Output of a DFT surrogate for known or invented materials.

Within ML-DFT-r2SCAN, NiZrSi2 (P-3m1) is found to have a mean sound speed of 4.27 km/s.
Within ML-DFT-r2SCAN, Sr2RhAl2 (R-3m, #166) is found to have a mean sound speed of 2.22 km/s.
Within ML-r²SCAN+U, CoPa2O6 (P-31m, #162) is found to have a mean sound speed of 2.87 km/s.
La2Ir4ZnSi3 (P-4m2, #115) was studied in ML-DFT-r2SCAN, where its mean sound speed equals 2.45 km/s.
Within ML-DFT-r2SCAN, Sc3Hf2In3 (Immm, #71) is found to have a mean sound speed of 2.64 km/s.
Within ML-DFT-r2SCAN, SiTaCr2 (Fm-3m, #225) is found to have a mean sound speed of 3.91 km/s.
Pr3Si2O8Cl (C2/c, #15) was studied in ML-DFT-r2SCAN, where its mean sound speed equals 3.50 km/s.
Within ML-DFT-r2SCAN, Zr2TaWC4 (P2/m, #10) is found to have a mean sound speed of 4.88 km/s.
Within ML-r²SCAN+U, BaZnCo2F8 (P2/m) is found to have a mean sound speed of 2.45 km/s.
Sr3NbSb3O (P-1, #2) was studied in ML-r²SCAN+rVV10, where its mean sound speed equals 2.14 km/s.
Bi5AlS4 (I4/m) was studied in ML-DFT-r2SCAN, where its mean sound speed equals 1.56 km/s.
Fe3Co3B4O4 (P-4m2) was studied in ML-DFT-r2SCAN, where its mean sound speed equals 4.24 km/s.
Within ML-DFT-r2SCAN, CeMg15AgSn (Fddd, #70) is found to have a mean sound speed of 3.40 km/s.
Na6MgZn2Si9O24 (I-42m, #121) was studied in ML-DFT-r2SCAN, where its mean sound speed equals 4.06 km/s.
La4Mn3FePd4 (P-4m2, #115) was studied in ML-DFT-r2SCAN, where its mean sound speed equals 1.81 km/s.
Ag4Pd (I4/m, #87) was studied in ML-DFT-r2SCAN, where its mean sound speed equals 2.00 km/s.